Estimated by a model fitted to DFT

Cu (001) on an orthorhombic perovskite-type SrSnO₃ (001) substrate by ML-predicted r2SCAN+rVV10 (remark: this method failed a lab check: a work of adhesion's change between two substrates) -> reversible work per unit area to separate the interface into two free surfaces 1.6 J/m²
Cu (111)/RbHoS₂ (112̄0) stack by ML-predicted r2SCAN+rVV10 (remark: this method failed a lab check: work of separation) -> work per unit area to separate the interface into two free surfaces 1.07 J/m²
ZrSi₂ (021)/Ta (110) stack by ML-predicted r2SCAN+rVV10 -> work per unit area to separate the interface into two free surfaces 3.86 J/m²
Fd-3m YNi2(100) on Cmcm ZrSi(010) by ML-predicted r2SCAN+rVV10 -> work per unit area to separate the interface into two free surfaces 3.18 J/m²
Rh (110)/SrTiO₃ (100) stack by ML-predicted r2SCAN+rVV10 (remark: this method failed a lab check: work of separation) -> work per unit area to separate the interface into two free surfaces 1.95 J/m²
1T'-MoTe₂ (001)/bcc W (100) stack by ML-predicted r2SCAN+rVV10 -> work per unit area to separate the interface into two free surfaces 2.15 J/m²
Ga (010) on a ZrO₂ (111) (baddeleyite type) substrate by ML-predicted r2SCAN+rVV10 (remark: this method failed a lab check: a work of adhesion's change between two substrates) -> reversible work per unit area to separate the interface into two free surfaces 0.69 J/m²
I4/mmm In(110) on Fm-3m SrF2(110) by ML-predicted r2SCAN+rVV10 (remark: this method failed a lab check: work of separation) -> work per unit area to separate the interface into two free surfaces 0.35 J/m²
Ba₃As₂O₈ (0001)/Ba₅Nb₄O₁₅ (0001) stack by ML-predicted r2SCAN+rVV10 -> work per unit area to separate the interface into two free surfaces 1.51 J/m²
Pd₄S (100)/monoclinic Ga₂O₃ (100) stack by ML-predicted r2SCAN+rVV10 (remark: this method failed a lab check: work of separation) -> work per unit area to separate the interface into two free surfaces 1.17 J/m²
Fd-3m LaMg2(100) on I-4 BPO4(100) by ML-predicted r2SCAN+rVV10 (remark: this method failed a lab check: work of separation) -> work per unit area to separate the interface into two free surfaces 0.89 J/m²
Th (111)/YNiBi (110) stack by ML-predicted r2SCAN+rVV10 (remark: this method failed a lab check: work of separation) -> work per unit area to separate the interface into two free surfaces 2.16 J/m²
PaAs₂ (001)/Cr₃C (011) stack by ML-predicted r2SCAN+rVV10 -> work per unit area to separate the interface into two free surfaces 3.12 J/m²
P4/mmm CoPt(001) on C2/m Nb2Se(001) by ML-predicted r2SCAN+rVV10 -> work per unit area to separate the interface into two free surfaces 2.57 J/m²
Ag₂F (101̄0)/ZrAl₃ (001) stack by ML-predicted r2SCAN+rVV10 -> work per unit area to separate the interface into two free surfaces 2.99 J/m²
HgF₂ (110)/Li₂S (110) stack by ML-predicted r2SCAN+rVV10 -> work per unit area to separate the interface into two free surfaces 2.03 J/m²
TiSi₂ (111) [Fddd]/In (110) stack by ML-predicted r2SCAN+rVV10 -> work per unit area to separate the interface into two free surfaces 1.27 J/m²
InTe (100)/Ti₄O₅ (001) stack by ML-predicted r2SCAN+rVV10 -> work per unit area to separate the interface into two free surfaces 0.99 J/m²
GeSe (001)/CuGaSe₂ (110) stack by ML-predicted r2SCAN+rVV10 -> work per unit area to separate the interface into two free surfaces 0.45 J/m²
NbIr (100)/Hf₅Ge₃ (101̄1) stack by ML-predicted r2SCAN+rVV10 -> work per unit area to separate the interface into two free surfaces 4.87 J/m²
Al (111)/SrO (100) stack by ML-predicted r2SCAN+rVV10 (remark: this method failed a lab check: work of separation) -> work per unit area to separate the interface into two free surfaces 1.04 J/m²
Ir (001) on a tungsten carbide-type MoC (101̄0) substrate by ML-predicted r2SCAN+rVV10 (remark: this method has passed no lab check, and failed one on pairs that react) -> reversible work per unit area to separate the interface into two free surfaces 5.35 J/m²
Zr₅Te₄ (100)/Cu (111) stack by ML-predicted r2SCAN+rVV10 -> work per unit area to separate the interface into two free surfaces 1.14 J/m²
SrRuO₃ (010)/NbAs (001) stack by ML-predicted r2SCAN+rVV10 -> work per unit area to separate the interface into two free surfaces 4.58 J/m²